Machine-learning estimates, not calculations

P-3m1 Ta2C(01-11) on Im-3m W(110) by ML-r2SCAN+rVV10 -> work of interfacial separation 4.81 J m⁻²
Pd(100) (Fm3̄m) grown on LaPb₃(100) (Pm3̄m) by ML-r2SCAN+rVV10 -> work of interfacial separation 3.29 J m⁻²
P6/mmm TaB2(10-11) on Pnnm PtGe2(010) by ML-r2SCAN+rVV10 -> work of interfacial separation 1.97 J m⁻²
NbO(100) (Pm3̄m) grown on Zn₂SnO₄(001) (Imma) [spinel (100)] by ML-r2SCAN+rVV10 (remark: this method failed a lab check: work of separation) -> work of interfacial separation 3.52 J m⁻²
Mo₅Ge₃(110) (I4/mcm) grown on HoRh(111) (Pm3̄m) by ML-r2SCAN+rVV10 -> work of interfacial separation 3.65 J m⁻²
Au(110) (Fm3̄m) grown on YGe₃(001) (Cmcm) by ML-r2SCAN+rVV10 -> work of interfacial separation 2.19 J m⁻²
Co₂MnGe(110) (Fm3̄m) grown on PbI₂(0001) (P6₃mc) by ML-r2SCAN+rVV10 (remark: this method failed a lab check: work of separation) -> work of interfacial separation 0.48 J m⁻²
Pm-3m AuZn(110) on F-43m GaSb(110) by ML-r2SCAN+rVV10 (remark: this method failed a lab check: work of separation) -> work of interfacial separation 1.06 J m⁻²
Pm-3m HfIr3(111) on I41/amd ScPO4(110) by ML-r2SCAN+rVV10 (remark: this method failed a lab check: work of separation) -> work of interfacial separation 1.49 J m⁻²
CrB₄(101) (Pnnm) grown on BaCu₂O₂(001) (I4₁/amd) by ML-r2SCAN+rVV10 (remark: this method failed a lab check: work of separation) -> work of interfacial separation 1.37 J m⁻²
Pd₃Sn(110) (Pm3̄m) grown on NiS(022̄1) (R3m) by ML-r2SCAN+rVV10 -> work of interfacial separation 2.22 J m⁻²
InTe(100) (Fm3̄m) grown on CaSe(100) (Fm3̄m) by ML-r2SCAN+rVV10 (remark: this method failed a lab check: work of separation) -> work of interfacial separation 0.67 J m⁻²
Au(110) (Fm3̄m) grown on TiSi(110) (Pnma) by ML-r2SCAN+rVV10 -> work of interfacial separation 2.81 J m⁻²
Ni₃Si(110) (Pm3̄m) grown on RbTbSe₂(101̄1) (R3̄m) by ML-r2SCAN+rVV10 (remark: this method failed a lab check: work of separation) -> work of interfacial separation 1.31 J m⁻²
F-43m GaSb(110) on R-3m KLaO2(10-14) by ML-r2SCAN+rVV10 -> work of interfacial separation 0.37 J m⁻²
BaMoO₃(100) (Pm3̄m) grown on WSi₂(101) (I4/mmm) by ML-r2SCAN+rVV10 -> work of interfacial separation 2.28 J m⁻²